Surrogate-model predictions

## bixbyite Y2O3 in Ia-3, #206, Na(i) diffusion, singly positive
surrogate HSE results
migration barrier: 1.33 eV

## diamond-cubic Ge in Fd-3m, O on Ge's site next to interstitial H
estimated HSE results
remark: shallow levels aren't counted
transition level above valence band (+1/-1): 0.53 eV

## hexagonal La2O3 in P-3m1, #164, Ta(i) diffusion, triply positive
ML-predicted r²SCAN results
migration barrier: 1.67 eV

## SiC in P63mc, H migration by the vacancy mechanism, 4H, on Si's site, paired with a vacancy of Si, charge +1
ML-predicted r²SCAN results
migration barrier: 3.7 eV

## alpha-Al2O3 in R-3c, #167, substitutional Nb on the Al site next to substitutional Sr on the Al site
surrogate HSE results
binding energy (positive if they attract) (Fermi level at the conduction band's bottom): -0.34 eV

## rock-salt MgO in Fm-3m, #225, Fe(i) diffusion, singly positive
ML-r²SCAN results
migration barrier: 0.29 eV

## baddeleyite-type HfO2, substitutional Al on the Hf site next to substitutional Na on the Hf site
ML-estimated HSE results
binding energy (positive if they attract) (Al_Hf(-1) + Na_Hf(-3) → Al_Hf–Na_Hf(-4)): -0.1 eV

## anatase TiO2 in I4_1/amd, #141, substitutional Cu on the Ti site next to substitutional Y on the Ti site
ML-estimated HSE results
remark: shallow levels aren't counted
transition level above valence band (-3/-4): 2.05 eV

## rhombohedral LaAlO3, substitutional Mg on the La site next to substitutional Y on the La site
ML-predicted HSE results
binding energy (positive if they attract) (Fermi level at the valence band's top): 0.16 eV

## fluorite-type NiSi2 in Fm-3m, #225, vacancy-assisted diffusion of substitutional Na on Ni sites
ML-predicted r²SCAN results
migration barrier: 3.52 eV

## h-BN, substitutional Sc on the B site next to a Be interstitial defect
ML-HSE results
binding energy (positive if they attract) (Sc_B(0) + Be_i(+1) → Sc_B–Be_i(+1)): 2.27 eV

## cassiterite (SnO2), substitutional C on the O site next to a Ni interstitial defect
ML-predicted HSE results
binding energy (positive if they attract) (C_O(+2) + Ni_i(0) + e⁻ → C_O–Ni_i(+1)): 1.85 eV

## 2H-MoS2, substitutional Si on the Mo site next to an O interstitial defect
estimated HSE results
remark: shallow levels aren't counted
transition level above valence band (0/-1): 0.47 eV

## alpha-quartz SiO2 in P3221, Nb on Si's site next to interstitial Cu
surrogate HSE results
binding energy (positive if they attract) (Nb_Si(-1) + Cu_i(+1) → Nb_Si–Cu_i(0)): 2.3 eV

## diamond cubic Si in Fd-3m, #227, substitutional Pt dopant next to a vanadium interstitial defect
estimated HSE results
binding energy (positive if they attract) (Pt_Si(-1) + vanadium_i(+1) → Pt_Si–vanadium_i(0)): 1.47 eV

## tungstenite (WS2) in P6_3/mmc, #194, substitutional Cl on the S site next to a K interstitial defect
ML-HSE results
remark: shallow levels aren't counted
transition level below conduction band (+2/+1): 0.77 eV

## zircon-type HfSiO4, substitutional In on the Hf site next to substitutional Mg on the Hf site
ML-estimated HSE results
remark: shallow levels aren't counted
transition level above valence band (0/-1): 0.77 eV

## alpha-quartz GeO2 in P3121, vacancy of Ge next to interstitial O
estimated HSE results
binding energy (positive if they attract) (v_Ge(-2) + O_i(-2) → v_Ge–O_i(-4)): -0.4 eV

## cubic Sc2O3 in Ia-3, Nb on Sc's site next to interstitial Mn
estimated HSE results
binding energy (positive if they attract) (Nb_Sc(+1) + Mn_i(0) → Nb_Sc–Mn_i(+1)): 0.74 eV

## zinc-blende CdTe in F-43m, #216, substitutional C on the Te site next to substitutional Sc on the Cd site
estimated HSE results
remark: shallow levels aren't counted
transition level below conduction band (+1/-1): 1.31 eV

## InP in F-43m, N migration by the interstitial mechanism, zinc-blende, charge -1
estimated HSE results
migration barrier: 1.69 eV

## B4 ZnO, substitutional Si on the O site next to a N interstitial defect
surrogate HSE results
binding energy (positive if they attract) (between neutral defects): 1.15 eV

## β-Ga2O3, substitutional Ba on the Ga site next to substitutional Zn on the Ga site
ML-predicted HSE results
binding energy (positive if they attract) (Ba_Ga(0) + Zn_Ga(0) → Ba_Ga–Zn_Ga(0)): 0.82 eV

## β-Si3N4 in P63/m, B on Si's site next to Ga on Si's site
ML-HSE results
remark: shallow levels aren't counted
transition level above valence band (0/-1): 0.88 eV

## wurtzite AlN in P6_3mc, #186, vacancy-assisted diffusion of substitutional Ta on Al sites, singly negative
estimated r²SCAN results
migration barrier: 2.94 eV

## HfZrO4 in Pc, Sr on Hf's site next to a vacancy of Hf, an ordered alloy
ML-estimated HSE results
remark: shallow levels aren't counted
transition level above valence band (-4/-6): 2.5 eV

## wurtzite BeO in P63mc, C on Be's site next to Ti on Be's site
ML-HSE results
binding energy (positive if they attract) (C_Be(0) + Ti_Be(+1) → C_Be–Ti_Be(+1)): 1.23 eV

## monoclinic ZrO2 in P21/c, F on O's site next to interstitial N
ML-predicted HSE results
remark: shallow levels aren't counted
transition level above valence band (+2/0): 2.27 eV

## zinc-blende GaAs in F-43m, #216, substitutional N on the As site next to substitutional Y on the Ga site
ML-HSE results
binding energy (positive if they attract) (Fermi level at the valence band's top): 0.69 eV

## hexagonal GaN, substitutional C on the Ga site next to substitutional Hf on the Ga site
ML-predicted HSE results
binding energy (positive if they attract) (C_Ga(+1) + Hf_Ga(+1) + e⁻ → C_Ga–Hf_Ga(+1)): 0.55 eV

## C in Fd-3m, #227, substitutional N dopant next to a substitutional Ti dopant
ML-estimated HSE results
remark: shallow levels aren't counted
transition level below conduction band (0/-1): 1.22 eV

## 2H-WSe2, substitutional Hf on the W site next to substitutional Mo on the W site
estimated HSE results
binding energy (positive if they attract) (Hf_W(-1) + Mo_W(0) → Hf_W–Mo_W(-1)): -0.07 eV